Estimates for ideal, clean interfaces

With ML-estimated r²SCAN+rVV10, we obtain for CsF (110) with a Zr (10-11) overlayer (remark: this method failed a lab check: work of separation) a work of separation W_sep of 1.2 J/m². Calculations on Cu2ZnGeS4 (110) with a MgAg (110) overlayer with ML-estimated r²SCAN+rVV10 (remark: this method failed a lab check: work of separation) yield a work of separation W_sep of 0.9 J/m². With ML-estimated r²SCAN+rVV10, we obtain for ZrMo2 (111) with a TbMg (100) overlayer a work of separation W_sep of 3.4 J/m². With ML-estimated r²SCAN+rVV10, we obtain for ZnSnF6 (01-12) with a Cu3Al (100) overlayer (remark: this method failed a lab check: work of separation) a work of separation W_sep of 0.5 J/m². Calculations on Sr (001) on WB (110) with ML-estimated r²SCAN+rVV10 (remark: this method has passed no lab check, and failed one on pairs that react) yield a work of separation W_sep of 1.9 J/m². Calculations on Re (0001) on Mo-terminated Mo2B (001) with ML-estimated r²SCAN+rVV10 (remark: this method has passed no lab check, and failed one on pairs that react) yield a work of separation W_sep of 5.8 J/m². Calculations on Cu3Au (111) on ZnTiO3 (10−14) with ML-estimated r²SCAN+rVV10 (remark: this method failed a lab check: a work of adhesion's change between two substrates) yield a work of separation W_sep of 0.9 J/m². Calculations on Im-3m Fe(110) on P-42m AgIn5Se8(001) with ML-estimated r²SCAN+rVV10 (remark: this method failed a lab check: work of separation) yield a work of separation W_sep of 1.8 J/m².